Machine-learning estimates, not calculations

compound & symmetry & system & theory & result \\
\hline
β-Ga2O3 & - & Zr at a Ga site beside a P atom occupying an O site & ML-HSE06 & binding energy (positive if they attract) (P_O(+3) + Zr_Ga(+1) → P_O–Zr_Ga(+4)) -1.33 eV \\
tetragonal rutile SnO2 & - & Cu atom at an interstitial site paired with an extra, interstitial Ni atom & ML-estimated HSE06 & complex binding energy for total charge +2 -0.05 eV \\
beta-Si3N4 & P63/m & vacancy of N next to a vacancy of Si & estimated HSE06 & binding energy (positive if they attract) (Fermi level at the conduction band's bottom) -1.48 eV \\
4H-SiC & - & nearest-neighbor pair of a Cl interstitial and C at a Si site & ML-predicted HSE06 & binding energy at E_F = the conduction band's bottom 0.92 eV \\
cubic GaAs & - & In_Ga-N_i complex & ML-HSE06 & binding energy of the pair in charge state -1 0.06 eV \\
Hf0.5Zr0.5O2 in hafnia's polar orthorhombic form, with Hf and Zr in alternate (001) planes & - & nearest-neighbor pair of Lu in place of one Hf atom and Ge on the Zr site & ML-estimated HSE06 & charge-neutral pair binding energy 0.46 eV \\
zinc-blende BAs & - & O on As's site next to Si on B's site & ML-estimated HSE06 & fixed-charge binding energy (q = 0) 1.79 eV \\
bixbyite Y2O3 & - & complex of Ge substituting for Y and a Be interstitial & ML-predicted HSE06 & neutral complex dissociation energy 2.83 eV \\